Approximate values from a learned model for possibly hypothetical materials (not simulated directly).

When the (201) facet of iron cobalt silicide Fe3Co4Si [P4/mbm, tetragonal] is calculated with an ML model of the study of adsorption in HSE06+D4 (starting from r2SCAN+rVV10's structures), the ΔE_ads(CO) at the HSE06-D4 level is -1.93 eV. When the (112) surface of Zr2TiBi [I4/mcm] is calculated with ML-RPBE, the RPBE ΔE_ads(*N) is -2.84 eV. We ran an ML model of the study of adsorption in HSE06 (starting from r2SCAN's structures) on the (001) facet of scandium gallium tin nitride Sc4GaSnN [Pmmn, orthorhombic] and found that its HSE06 adsorption energy of Cl is -2.02 eV. When the (101) surface of Na2SiTe3 [P-1] is calculated with an ML model of the study of adsorption in HSE06+D4 (starting from r2SCAN+rVV10's structures), the ΔE_ads(CO) at the HSE06-D4 level is -0.28 eV. When the (01-18) facet of V2BAu [R-3m, rhombohedral] is calculated with ML-RPBE, the E_ads of CO (RPBE) is -1.82 eV. When the (010) facet of La-Rh-Al compound La2Rh3Al9 [Cmcm, orthorhombic] is calculated with ML-r2SCAN, the meta-GGA (r2SCAN) adsorption energy for *N is -1.49 eV. When the (100) facet of Pd-Ag-Au compound Pd4Ag4Au [I4/mmm, tetragonal] is calculated with ML-RPBE, the RPBE ΔE_ads(*O) is 1.85 eV. When the (001) facet of Zr-Co-Cu compound ZrCoCu [Cmcm, orthorhombic] is calculated with ML-RPBE, the RPBE ΔE_ads(*N) is -1.16 eV. We ran ML-r2SCAN on the (001) surface of YbCu9Sb4 [I4/mcm] and found that its meta-GGA (r2SCAN) adsorption energy for *N is 0.86 eV. When the (110) facet of titanium iron gallium boride Ti2Fe5GaB2 [P4/mbm, tetragonal] is calculated with ML-BEEF-vdW, on RPBE's structures, the OH adsorption energy (BEEF-vdW) is -1.47 eV. When the (21-1) facet of AgCu2PO4 [P-1, triclinic] is calculated with an ML model of the study of adsorption in HSE06+D4 (starting from r2SCAN+rVV10's structures), the O adsorption energy (HSE06+D4) is 2.90 eV. When the (10-10) facet of niobium rhodium carbide Nb3RhC2 [P6_3/mmc, hexagonal] is calculated with an ML model of the study of adsorption in HSE06+D4 (starting from r2SCAN's structures), the H adsorption energy (HSE06+D4) is -1.01 eV. We ran ML-RPBE on the (11-21) facet of ordered Sc5Ge1.5Si1.5 [P-62m, hexagonal] and found that its E_ads of CO (RPBE) is -2.21 eV. When the (100) surface of Ag2ZrSn [P4/mmm] is calculated with ML-RPBE, the E_ads of COOH (RPBE) is -1.18 eV. When the (001) facet of As3Si [Pmmn, orthorhombic] is calculated with ML-RPBE, the RPBE ΔE_ads(*H) is 0.46 eV. When the (10-10) facet of barium magnesium iridium oxide Ba2MgIrO6 [P6_3mc, hexagonal] is calculated with an ML model of the study of adsorption in HSE06 (starting from r2SCAN's structures), the HSE06 adsorption energy of H is -1.43 eV.